Machine-learning estimates for materials that may not exist (not simulated directly).

cubic LiRuIn2 (Fm-3m) / ML-r2SCAN / plasma energy in r2SCAN 6.11 eV